Sr3SeS2 [P-3m1] by ML-r2SCAN and r2SCAN+rVV10 → optical permittivity ε_opt 4.46